Compound, Symmetry, Theory, Highest plasma frequency [eV]
ScCoRuSi₂, I-4m2, ML-DFT-r2SCAN, 5.8
FeRh₄CuZn₂, P4/mmm, ML-DFT-r2SCAN, 5.0
Sc₁₂AuGa₃, Pm, ML-DFT-r2SCAN, 1.3
La₃Au₄S₈, P2/m, ML-DFT-r2SCAN, 3.3
TiMn₂Rh₃, P4/mmm, ML-DFT-r2SCAN, 3.4
S₃Pt₂Si₄, C2/m, ML-DFT-r2SCAN, 3.5
Fe₄Ni₅Zn, Pmmm, ML-DFT-r2SCAN, 6.4
TiBi3, P21/m, ML-r2SCAN+rVV10, 3.9
Pt₄W₃, P6/mmm, ML-DFT-r2SCAN, 6.1
Ca₃Hf₄S₈, C2/m, ML-r2SCAN+rVV10, 4.1
AgGaAl4, P21/m, ML-DFT-r2SCAN, 8.8
Y₉Al₅Sn₄Ru, Cmcm, ML-DFT-r2SCAN, 2.0
Zn2Zr3Al4P, P-4m2, ML-DFT-r2SCAN, 3.6
La₈Zn₂FeNiAg₂, R3m, ML-DFT-r2SCAN, 2.1
IrCa₂PdN, P4/mmm, ML-DFT-r2SCAN, 7.1
Sc8Ti16Re21Si3, P2/m, ML-DFT-r2SCAN, 3.0
La₁₅Mn₅Co₂Au₃, Pnma, ML-r2SCAN+rVV10, 1.6
Sc₂TaOs₃, Cmmm, ML-DFT-r2SCAN, 5.7
Ca₃Ga₄Ge₄, I4/mcm, ML-DFT-r2SCAN, 4.3
Pt₅GaSe, P4/mmm, ML-DFT-r2SCAN, 3.4
SnCo5Al4, P4/mmm, ML-DFT-r2SCAN, 4.2
Ni₆In₂C, P4/mmm, ML-DFT-r2SCAN, 3.4
Ti5Ta2Al2, C2/m, ML-DFT-r2SCAN, 2.3
NiPt₁₂O₁₆, P-1, ML-r2SCAN+U, 3.3